Values estimated by a neural network for possibly hypothetical materials:

crystal & functional & remark & result \\
\hline
Ga0.6875In0.3125As–In0.3125Al0.3125Ga0.375P heterointerface on a (001) GaAs substrate & ML-HSE06 with spin–orbit coupling & this method failed a lab check & conduction band offset Ec(In0.3125Al0.3125Ga0.375P) − Ec(In0.3125Ga0.6875As) 0.46 eV \\
InAs0.5625P0.4375/Al0.3125Ga0.6875As on GaAs(001) & ML-HSE06 with spin–orbit coupling & this method failed a lab check & conduction band offset Ec(Al0.3125Ga0.6875As) − Ec(InAs0.5625P0.4375) 0.65 eV \\
Ga0.5625Al0.4375Sb–GaSb0.4375As0.5625 heterointerface on a (001) InAs substrate & ML-HSE06 with spin–orbit coupling & this method failed a lab check & conduction band offset Ec(GaAs0.5625Sb0.4375) − Ec(Al0.4375Ga0.5625Sb) -0.83 eV \\
Al0.6875In0.3125As–Cd0.5Zn0.5Se heterointerface on a (001) GaSb substrate & ML-HSE06 with spin–orbit coupling & this method failed a lab check & conduction band offset Ec(Zn0.5Cd0.5Se) − Ec(In0.3125Al0.6875As) -0.45 eV \\
Mg0.375Hg0.625Te–Cd0.5Hg0.5Te heterointerface on a (110) CdTe substrate & ML-HSE06 with spin–orbit coupling & this method failed a lab check & conduction band offset Ec(Hg0.5Cd0.5Te) − Ec(Hg0.625Mg0.375Te) -0.16 eV \\
Zn0.375Cd0.375Mg0.25Se–Al0.4375In0.5625As heterointerface on a (001) In0.375Al0.625As substrate & ML-HSE06 with spin–orbit coupling & this method failed a lab check & conduction band offset Ec(In0.5625Al0.4375As) − Ec(Zn0.375Cd0.375Mg0.25Se) 0.10 eV \\
InAs–Al0.5625Ga0.4375As0.125P0.875 heterointerface on a (001) AlAs0.9375P0.0625 substrate & ML-HSE06 with spin–orbit coupling & this method failed a lab check & conduction band offset Ec(Al0.5625Ga0.4375As0.125P0.875) − Ec(InAs) 0.58 eV \\
GaP–GaSb heterointerface on a (001) InAs substrate & ML-HSE06 with spin–orbit coupling & this method failed a lab check & conduction band offset Ec(GaSb) − Ec(GaP) 0.65 eV \\
GaP0.125As0.875–In0.5Al0.1875Ga0.3125As heterointerface on a (001) Al0.6875Ga0.3125As substrate & ML-HSE06 with spin–orbit coupling & this method failed a lab check & conduction band offset Ec(In0.5Al0.1875Ga0.3125As) − Ec(GaAs0.875P0.125) -0.27 eV \\
Al0.625Ga0.375As0.5P0.375Sb0.125–Zn0.6875Hg0.3125S heterointerface on a (001) ZnSe substrate & ML-HSE06 with spin–orbit coupling & this method failed a lab check & conduction band offset Ec(Hg0.3125Zn0.6875S) − Ec(Al0.625Ga0.375As0.5P0.375Sb0.125) -0.69 eV \\
In0.5625Al0.3125Ga0.125P–Zn0.75Mg0.25S0.5Se0.3125Te0.1875 heterointerface on a (110) Si0.8125Ge0.1875 substrate & ML-HSE06 with spin–orbit coupling & this method failed a lab check & conduction band offset Ec(Zn0.75Mg0.25S0.5Se0.3125Te0.1875) − Ec(In0.5625Al0.3125Ga0.125P) 0.13 eV \\
Ga0.9375In0.0625Sb–GaSb heterointerface on a (001) InAs substrate & ML-HSE06 with spin–orbit coupling & this method failed a lab check & conduction band offset Ec(GaSb) − Ec(In0.0625Ga0.9375Sb) 0.07 eV \\
Si0.5Ge0.5/Ge on GaAs(110) & ML-HSE06 with spin–orbit coupling & this method failed a lab check & conduction band offset Ec(Ge) − Ec(Si0.5Ge0.5) 0.13 eV \\
Ga0.6875In0.3125As–In0.375Ga0.625As0.125P0.875 heterointerface on a (001) In0.375Al0.625As substrate & ML-HSE06 with spin–orbit coupling & this method failed a lab check & conduction band offset Ec(In0.375Ga0.625As0.125P0.875) − Ec(In0.3125Ga0.6875As) 0.45 eV \\
Hg0.625Zn0.375S0.8125Te0.1875–Al0.5In0.5As heterointerface on a (001) Zn0.0625Cd0.9375S substrate & ML-HSE06 with spin–orbit coupling & this method failed a lab check & conduction band offset Ec(In0.5Al0.5As) − Ec(Hg0.625Zn0.375S0.8125Te0.1875) 0.91 eV \\
AlSb0.25As0.75–Ge0.875Si0.125 heterointerface on a (001) GaAs0.9375Sb0.0625 substrate & ML-HSE06 with spin–orbit coupling & this method failed a lab check & conduction band offset Ec(Si0.125Ge0.875) − Ec(AlAs0.75Sb0.25) 0.01 eV \\
MgS–AlP0.375As0.625 heterointerface on a (001) GaAs substrate & ML-HSE06 with spin–orbit coupling & this method failed a lab check & conduction band offset Ec(AlAs0.625P0.375) − Ec(MgS) -0.40 eV \\
InP–Al0.625Ga0.375As0.5Sb0.5 heterointerface on a (001) InP substrate & ML-HSE06 with spin–orbit coupling & this method failed a lab check & conduction band offset Ec(Al0.625Ga0.375As0.5Sb0.5) − Ec(InP) 0.74 eV \\
AlP–CdSe heterointerface on a (001) GaP substrate & ML-HSE06 with spin–orbit coupling & this method failed a lab check & conduction band offset Ec(CdSe) − Ec(AlP) -0.54 eV \\
In0.125Ga0.875As0.1875Sb0.8125/Hg0.0625Zn0.75Cd0.1875S0.25Se0.75 on Ge(110) & ML-HSE06 with spin–orbit coupling & this method failed a lab check & conduction band offset Ec(Hg0.0625Zn0.75Cd0.1875S0.25Se0.75) − Ec(In0.125Ga0.875As0.1875Sb0.8125) -0.02 eV \\
Si–Si0.65625Ge0.28125Sn0.0625 heterointerface on a (001) Si substrate & ML-HSE06 with spin–orbit coupling & this method failed a lab check & conduction band offset Ec(Si0.65625Ge0.28125Sn0.0625) − Ec(Si) 0.07 eV \\
In0.5Al0.125Ga0.375As0.6875P0.3125/In0.0625Al0.5Ga0.4375As0.8125P0.1875 on Al0.625Ga0.375P(110) & ML-HSE06 with spin–orbit coupling & this method failed a lab check & conduction band offset Ec(In0.0625Al0.5Ga0.4375As0.8125P0.1875) − Ec(In0.5Al0.125Ga0.375As0.6875P0.3125) 0.17 eV \\
GaAs–AlSb0.25As0.75 heterointerface on a (001) InP substrate & ML-HSE06 with spin–orbit coupling & this method failed a lab check & conduction band offset Ec(AlAs0.75Sb0.25) − Ec(GaAs) 0.46 eV \\
Al0.3125Ga0.6875Sb/In0.875Ga0.125As0.8125Sb0.1875 on GaSb(001) & ML-HSE06 with spin–orbit coupling & this method failed a lab check & conduction band offset Ec(In0.875Ga0.125As0.8125Sb0.1875) − Ec(Al0.3125Ga0.6875Sb) -1.13 eV \\